Properties predicted by machine learning (not first-principles results):

| formula | symmetry | case | functional | mean lattice thermal conductivity with one isotope of each element at 300 K by the Boltzmann equation in r2SCAN [W/(m K)] |
|---|---|---|---|---|
| Ba$_{2}$CuInS$_{4}$ | C222 | temperature: 300 | ML-r²SCAN | 1.10 |